Surrogate-model predictions

NdScO$_3$(001) [Pnma]/RuAs$_2$(010) [Pnnm] interface
functional: ML-r2SCAN+rVV10
work of separation W$_{sep}$: 1.2 J m⁻²

P63/mmc VP(10-10) on P-62m Pd2Ge(10-10)
functional: ML-r2SCAN+rVV10
work of separation W$_{sep}$: 2.49 J m⁻²